Estimates for ideal, clean interfaces

NbPd3(112) (I4/mmm)/Ti3Al(10-10) (P63/mmc) was studied in ML-r2SCAN+rVV10, where its W_sep equals 4.4 J/m2.
Within ML-r2SCAN+rVV10, Rh2O3(001) (Pbcn)/CaGeN2(100) (I-42d) is found to have a W_sep of 3.8 J/m2.
NbPd3(001) (I4/mmm)/GaP(110) (F-43m) was studied in ML-r2SCAN+rVV10 (remark: this method failed a lab check: work of separation), where its W_sep equals 3 J/m2.
Within ML-r2SCAN+rVV10, Nb2AlC(0001) (P63/mmc)/CaS(100) (Fm-3m) (remark: this method failed a lab check: work of separation) is found to have a W_sep of 1.4 J/m2.